Q: What does ML-RPBE give for a (10-10) slab of TiMnC2 [#194]?
A: The C adsorption energy (RPBE) is 2.4 eV.

Task: estimate the ML-r2SCAN result for a (21-30) slab of MnCo14Sn21 [#191].
Answer: r²SCAN ΔE_ads(O) -0.2 eV

Task: estimate the ML-r2SCAN result for a (11-20) slab of Co3S8 [#148].
Answer: r²SCAN ΔE_ads(H) -0.4 eV

Q: What does ML-RPBE give for a (011) slab of K5Pt4Se6S [#2]?
A: The S adsorption energy (RPBE) is 0.1 eV.